Approximate values from a learned model for real and hypothetical materials

Q: What does ML-r2SCAN, quasi-harmonic to first order give for Be13Ir3Pd2 (P-6m2, no. 187)?
A: The mean linear thermal expansion coefficient at 300 K from r2SCAN is 8.8 ppm/K.

Q: What does ML-r2SCAN, quasi-harmonic to first order give for AlAu3 (Pm-3m, no. 221)?
A: The mean linear thermal expansion coefficient at 300 K from r2SCAN is 19.5 ppm/K.

Task: estimate the ML-DFT (r2SCAN) result for GeO8Pt3 (Immm, no. 71).
Answer: average linear thermal expansion coefficient at 300 K 4.2 ppm/K

Task: estimate the ML-r2SCAN+rVV10 result for gamma-manganese selenide.
Answer: average linear thermal expansion coefficient at 300 K 3.2 ppm/K

Q: What does ML-DFT (r2SCAN) give for chalcopyrite BCuTe2?
A: The average linear thermal expansion coefficient at 300 K is 9.9 ppm/K.

Task: estimate the ML-r2SCAN, quasi-harmonic to first order result for Mo2O4Sr (Pbcm, no. 57).
Answer: mean linear thermal expansion coefficient at 300 K from r2SCAN 6.4 ppm/K

Task: estimate the ML-DFT (r2SCAN) result for La2Rh3C2 (P2/m).
Answer: average linear thermal expansion coefficient at 300 K 8.1 ppm/K

Task: estimate the ML-r2SCAN, quasi-harmonic to first order result for LaMgNO (Pca21, no. 29).
Answer: mean linear thermal expansion coefficient at 300 K from r2SCAN 8.6 ppm/K

Task: estimate the ML-r2SCAN, quasi-harmonic to first order result for Ge2Hf2Zr (P4/mbm, no. 127).
Answer: mean linear thermal expansion coefficient at 300 K from r2SCAN 8.0 ppm/K

Task: estimate the ML-r2SCAN+rVV10, quasi-harmonic to first order result for ordered Y2In0.25Ga0.75Bi3 (P-3m1, no. 164).
Answer: mean linear thermal expansion coefficient at 300 K from r2SCAN 12.7 ppm/K

Q: What does ML-r2SCAN, quasi-harmonic to first order give for Ga2SbAs3 (P-1)?
A: The mean linear thermal expansion coefficient at 300 K from r2SCAN is 7.7 ppm/K.

Q: What does ML-r2SCAN, quasi-harmonic to first order give for Ag3BBa2Hg16Pb (I4mm, no. 107)?
A: The mean linear thermal expansion coefficient at 300 K from r2SCAN is 24.1 ppm/K.

Q: What does ML-r2SCAN, quasi-harmonic to first order give for AuMgY (P-62m, no. 189)?
A: The mean linear thermal expansion coefficient at 300 K from r2SCAN is 13.6 ppm/K.

Q: What does ML-DFT (r2SCAN) give for antimony(III) oxyfluoride (P21/c, no. 14)?
A: The average linear thermal expansion coefficient at 300 K is 19.9 ppm/K.

Q: What does ML-r2SCAN, quasi-harmonic to first order give for AlC4LiN8Sr2 (I-42m, no. 121)?
A: The mean linear thermal expansion coefficient at 300 K from r2SCAN is 13.3 ppm/K.

Task: estimate the ML-DFT (r2SCAN) result for AlMgTa2V12 (R3m, no. 160).
Answer: average linear thermal expansion coefficient at 300 K 7.3 ppm/K

Q: What does ML-r2SCAN+rVV10, quasi-harmonic to first order give for CuPd5Zn6 (Cmmm, no. 65)?
A: The mean linear thermal expansion coefficient at 300 K from r2SCAN is 14.2 ppm/K.

Task: estimate the ML-DFT (r2SCAN) result for BaO4Ti (P4bm, no. 100).
Answer: average linear thermal expansion coefficient at 300 K 10.7 ppm/K

Q: What does ML-DFT (r2SCAN) give for K4BaGe3O9 (C2)?
A: The average linear thermal expansion coefficient at 300 K is 17.5 ppm/K.

Task: estimate the ML-r2SCAN, quasi-harmonic to first order result for CaGa5Si3 (Pm).
Answer: mean linear thermal expansion coefficient at 300 K from r2SCAN 13.3 ppm/K

Task: estimate the ML-DFT (r2SCAN) result for NiCuAl3 (P3m1).
Answer: average linear thermal expansion coefficient at 300 K 10.8 ppm/K

Task: estimate the ML-r2SCAN, quasi-harmonic to first order result for Co2Cr (P6222, no. 180).
Answer: mean linear thermal expansion coefficient at 300 K from r2SCAN 12.5 ppm/K

Task: estimate the ML-DFT (r2SCAN) result for Ba2MgN3Sm (P1, no. 1).
Answer: average linear thermal expansion coefficient at 300 K 11.3 ppm/K

Task: estimate the ML-r2SCAN, quasi-harmonic to first order result for C5Sc4Ta2 (C2/m, no. 12).
Answer: mean linear thermal expansion coefficient at 300 K from r2SCAN 6.0 ppm/K

Task: estimate the ML-r2SCAN, quasi-harmonic to first order result for AlAu5Zn2 (Cmcm, no. 63).
Answer: mean linear thermal expansion coefficient at 300 K from r2SCAN 18.7 ppm/K

Q: What does ML-DFT (r2SCAN) give for NbPt7 (P-6m2)?
A: The average linear thermal expansion coefficient at 300 K is 9.2 ppm/K.

Task: estimate the ML-r2SCAN, quasi-harmonic to first order result for Tm6Sc16Al7 (Fm-3m).
Answer: mean linear thermal expansion coefficient at 300 K from r2SCAN 10.2 ppm/K

Task: estimate the ML-DFT (r2SCAN) result for lithium thioindate (R-3m, no. 166).
Answer: average linear thermal expansion coefficient at 300 K 24.2 ppm/K

Q: What does ML-DFT (r2SCAN) give for CaSi2O5 (Pc)?
A: The average linear thermal expansion coefficient at 300 K is 7.7 ppm/K.

Task: estimate the ML-r2SCAN, quasi-harmonic to first order result for ORhTh3 (Pm-3m, no. 221).
Answer: mean linear thermal expansion coefficient at 300 K from r2SCAN 8.6 ppm/K

Q: What does ML-r2SCAN, quasi-harmonic to first order give for ScWGa2 (Fm-3m)?
A: The mean linear thermal expansion coefficient at 300 K from r2SCAN is 11.8 ppm/K.

Q: What does ML-r2SCAN, quasi-harmonic to first order give for AuGe4Pd15 (P4/mmm, no. 123)?
A: The mean linear thermal expansion coefficient at 300 K from r2SCAN is 14.3 ppm/K.